Machine-learning estimates (not simulated directly):

ML-DFT-r2SCAN run on K2Ta2Zn4B2Cl4O11 [C2/c], at 300 K finished: heat-capacity-weighted anharmonic phonon linewidth as a percentage of frequency = 5.3
ML-r2SCAN+rVV10 run on tetragonal AgIn5S8 [P-42m] finished: width of the widest forbidden frequency range between phonon bands = 39 cm-1
ML-r2SCAN+U+rVV10 run on KMgBr3 [P63/mmc], at 300 K finished: median mean free path of heat-carrying phonons = 2.2 nm
ML-DFT-r2SCAN run on Mg2CdO2(SO4) [P-1] finished: mass per unit volume = 3.9 g/cm^3
ML-r2SCAN+rVV10 run on CrTeS3 [R-3], at 300 K finished: median velocity of the phonons responsible for heat conduction = 2.4 km s⁻¹
ML-DFT-r2SCAN run on Rb6Ca2BeAsF9 [P4/mmm] finished: lower limit of lattice thermal conductivity = 0.66 W/m-K
ML-DFT-r2SCAN run on rhombohedral NbNi4Ga3 [R-3m] finished: C13 = 121 GPa
ML-r2SCAN+rVV10 shifted to the HSE06 gap run on triclinic Sn15H15NSe2 [P-1] finished: Δn at 589 nm = 0.7
ML-r2SCAN+rVV10 run on monoclinic Cs2CdGeTe4 [C2/c] finished: estimated direct band gap = 1.1 eV
ML-DFT-r2SCAN run on monoclinic Sc5AgZn4 [P2/m] finished: opaque-surface solar absorptance α_sol = 47 %
ML-DFT-r2SCAN run on Cs2TiO3 [Cmce] finished: universal elastic anisotropy (A_U) = 1.6
ML-r2SCAN+rVV10 run on I4/mmm Pt2Si(101) on Pm-3n Nb3Au(100) finished: contact potential difference = 0.9 eV
ML-DFT-r2SCAN run on orthorhombic Cs2Al2Si3Ge3O9 [Pna2_1] finished: C12 = 26 GPa
ML-r2SCAN+rVV10 run on hexagonal LaFe3I3Br9 [P6_3/m] finished: atomic volume = 35 A^3/atom
ML-r2SCAN+rVV10 run on amorphous 60In2O3·22.4GeO2·17.6SnO2 (remark: a learned potential made the glass) finished: cation coordination number (mean) = 5.5
ML-DFT-r2SCAN run on Li4P2PdS2O6 [P-1], at 300 K finished: isochoric heat capacity per unit volume = 2.2 MJ/(m³ K)